The following values are all machine-learning estimates of the named functional's results, rather than calculations or measurements. Some random noise has been added.

With the estimated HSE06 functional, the binding energy for the 1NN complex of substitutional vanadium on the Ge site with interstitial Fe in SiGe (F-43m) (remark: all defects neutral) works out to 1.1 eV.
We report the estimated HSE06 binding energy (drop in energy from two distant neutral defects to one neutral pair) for a defect pair in SiGe with Br at a site normally held by Si next to an extra Cr atom between lattice sites as about 1.5 eV.
Going by estimated HSE06, the pair binding energy for the Be_Si substitutional defect directly beside O substituting for Ge in SiGe (remark: all defects neutral) should be 1.5 eV.
System: a vacancy decorated with four Te on adjacent substitutional sites in Si (Fd-3m) after capturing an interstitial Mn atom (remark: all defects neutral); functional: estimated HSE06; stepwise interstitial binding energy: 0.3 eV.
Modelling the nearest-neighbour pair of Y at a site normally held by Si and the Cr-on-Si substitution in Si (Fd-3m) with estimated HSE06, one finds that the neutral binding energy (referenced to the two isolated neutral defects, positive if pairing is favoured) is 3.0 eV.
The value we adopt for the estimated HSE06 association energy (energy released on pairing, with all species neutral) of a single Pd atom replacing Ge in the first coordination shell of Se substituting for Ge in Ge is 2.12 eV.
This section concerns a dopant-vacancy complex of composition B3V in Si (Fd-3m) after capturing Mn at an interstitial site (remark: all defects neutral), whose stepwise interstitial binding energy in estimated HSE06 is 3.0 eV.
In the case of the Ca-on-Si substitution as a nearest neighbour of the N interstitial in Si (Fd-3m), the binding energy (cost of moving the two defects far apart, all species neutral) from estimated HSE06 is about 2.0 eV.
According to estimated HSE06, the neutral binding energy (referenced to the two isolated neutral defects, positive if pairing is favoured) for a complex of Fe on a host lattice site and the Ti_Si substitutional defect at nearest-neighbour separation in silicon equals 1.26 eV.
For silicon containing a single Ca atom replacing Si and a single Cr interstitial as nearest neighbours, the binding energy (energy released when two neutral defects form a neutral pair) at the estimated HSE06 level of theory is about 2.7 eV.
